Machine-learning estimates for materials that may not exist (not calculations)

Formula & Symmetry & Functional & Imaginary part of the dielectric constant due to interband transitions at 2 eV \\
\hline
intermetallic Mg2Au2Ga15 & R-3m, rhombohedral & ML-DFT (r2SCAN) & 32.6 \\